Surrogate-model predictions for possibly hypothetical materials (not simulated directly).

Compound & Space group & System & Theory & Remark & Result \\
\hline
Sr3Ga3TeAs3S2 & P-1 & neutral strontium vacancy, Sr-rich conditions & ML-r2SCAN & - & E_form 5.1 eV \\
Ca0.8Si0.2O1.2 on 1L WS2 & - & - & ML-r2SCAN with hybrid band edges & a learned potential made the glass; this method failed a lab check & conduction band discontinuity ΔEc (positive if higher in Ca0.8Si0.2O1.2) 3.2 eV \\
Ba5Pt2O9 & P321 & carbon replacing oxygen & ML-r2SCAN with HSE06 band edges & further charges may be stable & (+/0) defect level above the top of the valence band 0.9 eV \\
Ag2MgSiSe4 & I-42m & neutral Se vacancy, Se-rich & ML-r2SCAN & - & E_form 2.3 eV \\
Cu2CoF6 & Cc & - & ML-r2SCAN+U & - & CBM effective mass 11 m₀ \\
amorphous Ge0.6Ti0.4O2 on 4H-SiC & - & - & ML-r2SCAN with hybrid band edges & a learned potential made the glass; this method failed a lab check & conduction band discontinuity ΔEc (positive if higher in Ge0.6Ti0.4O2) 0.4 eV \\
InGaAs (In content 75%)/In0.1875Al0.375Ga0.4375As0.75Sb0.25 on a (110) GaAs0.4375Sb0.5625 substrate & - & - & ML-HSE06 + SOC & this method failed a lab check & conduction band discontinuity ΔEc (positive if higher in In0.1875Al0.375Ga0.4375As0.75Sb0.25) 0.6 eV \\
ScZrV2 & Fm-3m & - & ML-PBEsol & - & shear modulus of elasticity 30 GPa \\
body-centered cubic niobium & - & dilute-limit Ge incorporation & ML-r2SCAN & - & heat of solution with respect to the pure elemental solute -1.0 eV \\
In3Ga2Ag5S10 & I-42m & sulfur vacancy, growth conditions most conducive to defect formation & ML-r2SCAN with HSE06 band edges & further charges may be stable & defect formation energy at mid-gap 1.3 eV \\
Sb2Te3 (antimony(III) telluride) & C2/m & interstitial arsenic & an ML model of the study of a defect (r2SCAN+rVV10, against HSE06's band edges) & further charges may be stable & energy of formation of the defect with the Fermi energy at the gap centre, in the growth limit that favours it 1.5 eV \\
amorphous Ga81Al10Y9 oxide & - & - & an ML model of a learned potential & - & density 4.3 g cm⁻³ \\
YZrN2 & R-3m & - & ML-r2SCAN & without LO-TO splitting & highest phonon wavenumber at q = 0 (without LO–TO splitting) 549 cm-1 \\
ZrSiO4(100) (I41/amd) covered by TiSi2(010) (Fddd) & - & - & ML-r2SCAN+rVV10 & this method failed a lab check & work of separation per unit area 1.2 J/m² \\
Zn2FeTeO6 & P1 & at 300 K & ML-r2SCAN+U & - & monoisotopic lattice thermal conductivity 4 W/(m K) \\
Be solute in Cu at 800 K & - & - & ML-r2SCAN & - & grain-boundary segregation free energy ΔG_seg -0.4 eV \\
AuTa2Se6 & C2/m & - & ML-r2SCAN+rVV10 & - & plasma energy ħω_p 2.2 eV \\
HfTi2Nb3 & P-1 & (203) surface & ML-RPBE & - & DFT (RPBE) adsorption energy for C* 0.4 eV \\
AlN(000-1)–ScIn3 interface & - & - & ML-r2SCAN & - & interfacial energy γ 1.4 J/m² \\
film of NbN(100) (Fm-3m) on Bi4Ge3O12(110) (I-43d) & - & - & ML-r2SCAN+rVV10 with HSE06 band edges & this method failed a lab check & φBn 1.6 eV \\
Mg2Zn2CuS5 & R3m & - & ML-r2SCAN & - & bulk elastic modulus 71 GPa \\
Ta(110)–VB(111) (CrB structure) interface & - & - & ML-r2SCAN+rVV10 & this method failed a lab check & interface separation energy 5.3 J/m² \\
Na3Nb8Ga6O17 & P-3m1 & - & ML-HSE06 & - & predicted band-gap energy 0.0 eV \\
a-(Ta0.58Nb0.42)2O5 & - & - & ML-r2SCAN+rVV10 & a learned potential made the glass & E 78 GPa \\
In2AsP(001)–Sc2Pt interface & - & - & ML-r2SCAN with HSE06 band edges & this method failed a lab check & φBn -0.2 eV \\
a-La-Ti-Mg-Y-O (cation ratio La:Ti:Mg:Y = 40:31:20:9) & - & - & ML-r2SCAN+rVV10 & a learned potential made the glass & E 98 GPa \\
(10-1)-oriented TlBi4Ag3W8O32 surface & P-1 & - & ML-r2SCAN & - & surface energy σ 0.4 J/m² \\
Mg2ZrCr2Fe2I16 & C2/m & - & ML-r2SCAN+U+rVV10 & - & hole mass 4 m₀ \\
(001)-oriented LaYMo2N6 surface & C2/c & - & an ML model of the study of adsorption in HSE06 (starting from r2SCAN+rVV10's structures) & - & E_ads of CO (HSE06) -0.7 eV \\
GeO (germanium monoxide) & Pca21 & - & ML-r2SCAN & - & mean linear CTE at room temperature 13 ppm/°C \\
a-Al-La-Hf-O (cation ratio Al:La:Hf = 58:27:15) & - & - & ML-r2SCAN with HSE06's shift & a learned potential made the glass; this method failed a lab check & predicted Eg (Tauc) 5.9 eV \\
BeMgP2O7 & P-1 & (001) surface & ML-r2SCAN & - & surface energy σ 0.6 J/m² \\